Estimated by a model fitted to DFT

monoclinic HfO2, Cr(i), q = +1 by ML-HSE06 => rate-limiting migration barrier 2.88 eV
beta-Si3N4, C on N's site next to Te on N's site by ML-HSE06 (remark: shallow levels aren't counted) => +2/+1 charge-state transition energy above the VBM 1 eV